These calculated values have been blurred a little, so none is exact.

Approximate r²SCAN | a Si-on-Zr substitution neighboring a Ti-on-Zr substitution in monoclinic zirconium oxide (P21/c, no. 14) | binding energy (positive if they attract) (Si_Zr(0) + Ti_Zr(0) → Si_Zr–Ti_Zr(0)) | about 0.4 eV
The short answer is that the approximate HSE transition level below conduction band (-1/-2) for an O-on-As substitution neighboring an As vacancy in zinc-blende aluminium arsenide (F-43m, no. 216) (remark: the host may rearrange around O_As–v_As(-1); O_As–v_As(-2) can rearrange into a lower defect; O_As–v_As can rearrange into a lower defect; at or just beyond a band edge in HSE06) is about 0.0 eV.
The value we adopt for the approximate r²SCAN vacancy formation energy of migration of the Pt_Mo–V_Mo pair in Mo (molybdenum) (Im-3m, no. 229, bcc) is 2.9 eV.
The table lists the approximate PBE0 transition level above valence band (+1/0) for a La-on-Hf substitution in HfO2 (hafnium dioxide) (Pca21, no. 29) (remark: the host may rearrange around La_Hf(+1)) as 1.2 eV.
If you need the hole barrier from the first layer into the second for a GaP/GaAsP (43.75% P) heterostructure (substrate: AlP(001)), approximate HSE06+SOC gives about -0.30 eV.
The short answer is that the approximate HSE06+SOC segregation energy from the bulk for P substituting for Si on the film side of the interface between Si and amorphous Ti0.50Si0.50 (sample 1, site 9, coordinated by 6 Ti and 3 Si) is about -1.15 eV.
Estimated segregation energy (from the interior of GaN) for Sn in place of Al or Ga at the interface of AlN on GaN(0001) (2.85×10¹⁴ per cm²) (approximate HSE): 0.11 eV.
Result for monolayer InSe on Cr(100) (remark: the sheet didn't stay whole), approximate r2SCAN+rVV10 level, unrelaxed work of separation: about 4.80 J/m².
Turning to Al on Zn's site next to P on Te's site in ZnTe (F-43m), the approximate HSE binding energy (positive if they attract) (Fermi level at the valence band's top) amounts to about 0.74 eV.
For the shift of the band offsets (Ge less Si) of O as an interstitial at the interface of Ge on Si(001) (0.84×10¹⁴ per cm²) (remark: a nearly equal site gives another shift), approximate r²SCAN yields about 0.00 eV.
Note that the approximate HSE top of the highest hop in which the guest moves for migration of the As_Te–V_Te pair in ZnTe (zinc telluride) (F-43m, no. 216, zinc-blende, +1 charge state) is about 1.96 eV.
Our approximate r2SCAN+rVV10 with HSE06 band edges estimate of the conduction offset (film less substrate) for Pnma GeS(001) on Pna21 MgSiN2(010) is -2.7 eV.
